| Compound | Symmetry | Functional | Maximum polar LO phonon wavenumber [cm-1] |
|---|---|---|---|
| Ni2ScMgHf2LaO10 | Pc, No. 7 | ML-r²SCAN+U and HSE06 | 737 |
| PrOI | P4/nmm | ML-DFT-r2SCAN | 523 |
| Mg8Al8Hg3S23 | P21/m | ML-r²SCAN and HSE06 | 528 |
| CaTaSbO6 | P-31c | ML-DFT-r2SCAN | 730 |
| Ni2MoO4 | P4122 | ML-r²SCAN+U and HSE06 | 732 |
| K2O | Fm-3m | ML-r²SCAN and r²SCAN+rVV10 | 349 |
| lithium calcium phosphate (LiCaPO4) | P61, No. 169 | ML-DFT-r2SCAN | 1140 |
| AgCsF3 | I4/mcm, No. 140 | ML-PBEsol+U | 446 |